Surrogate-model predictions

formula & method & remark & ideal work of separation [J/m²] \\
\hline
P212121 BeO2H2(011) on I4/mcm SrS2(001) & ML-estimated r2SCAN+rVV10 & - & 0.56 \\
Ti2GaC (10-10) (P6_3/mmc) on top of ScVO4 (100) (I4_1/amd) & ML-estimated r2SCAN+rVV10 & this method failed a lab check: work of separation & 1.19 \\
NiS (11-20) (R3m) on top of CrB (021) (Cmcm) & ML-estimated r2SCAN+rVV10 & - & 3.94 \\
YSi (010) (Cmcm) on top of MnTiO3 (0001) (R-3) & ML-estimated r2SCAN+rVV10 & this method failed a lab check: work of separation & 2.11 \\